Machine-learning estimates

Q: What does ML-r2SCAN+D3 give for Sb17Ge12S59Se12 glass (remark: a learned potential made the glass)?
A: The formation energy is -0.15 eV/atom.

Q: What does ML-r2SCAN give for a solid solution of calcium in aluminum at a temperature of 500 K?
A: The free energy of segregation to grain boundaries is -1.11 eV.

Task: estimate the ML-r2SCAN result for Cd10Cu12B5Pd18 in P-1.
Answer: formation energy -0.23 eV per atom

Q: What does ML-r2SCAN give for Ni6PtGe in P4/mmm?
A: The bulk modulus is 215 GPa.

Q: What does ML-r2SCAN+rVV10 give for antimony telluride monolayer contacted by PtTe?
A: The unrelaxed work of separation is 0.34 J/m².

Q: What does ML-r2SCAN with HSE06 band edges give for the Ge vacancy in germanium disulphide in P21/c (in the growth that favours it most) (remark: further charges may be stable)?
A: The formation energy with Fermi level in mid gap is 1.89 eV.

Task: estimate the ML-r2SCAN+rVV10 result for CoB12S11O54 in P1.
Answer: shear modulus 35.2 GPa

Q: What does ML-r2SCAN give for the neutral Hf vacancy in Hf2Sn in C2/m (Hf-rich)?
A: The formation energy is 1.77 eV.